Machine-learning estimates, not calculations

1. bcc W(100)/orthorhombic V2B3(111) interface: ML-r2SCAN+rVV10 W_sep 5.1 J/m^2
2. cubic NbO(110)/rhombohedral MgTiO3(10-14) interface: ML-r2SCAN+rVV10 (remark: this method failed a lab check: work of separation) W_sep 1.6 J/m^2
3. hexagonal Ba4Ta2O9(0001)/hexagonal AlN(0001)A interface: ML-r2SCAN+rVV10 W_sep 1.5 J/m^2
4. cubic V3Sb(111)/rhombohedral Bi2Se3(0001) interface: ML-r2SCAN+rVV10 (remark: this method failed a lab check: work of separation) W_sep 2.4 J/m^2
5. Ce(111) on MgF2(100) (rutile structure): ML-r2SCAN+rVV10 (remark: this method failed a lab check: a work of adhesion's change between two substrates) W_sep 0.6 J/m^2
6. Rh(111) deposited on CaZrO3(001) (orthorhombic perovskite structure): ML-r2SCAN+rVV10 (remark: this method failed a lab check: a work of adhesion's change between two substrates) W_sep 1.6 J/m^2
7. CrB-type TaB(010)/rock-salt TbN(100) interface: ML-r2SCAN+rVV10 (remark: this method failed a lab check: work of separation) W_sep 3 J/m^2
8. hexagonal C(0001)/tetragonal Ni3P(110) interface: ML-r2SCAN+rVV10 W_sep 0.4 J/m^2
9. hexagonal Co(0001)/cubic VN(100) interface: ML-r2SCAN+rVV10 W_sep 2.9 J/m^2
10. D03 Fe3Al(100)/tetragonal MoO2(100) interface: ML-r2SCAN+rVV10 W_sep 2.8 J/m^2
11. monoclinic NbSb2(001)/tetragonal Ti3Ge(101) interface: ML-r2SCAN+rVV10 W_sep 3.3 J/m^2
12. cubic CuCl(110)/orthorhombic Bi2TeO6(010) interface: ML-r2SCAN+rVV10 W_sep 0.3 J/m^2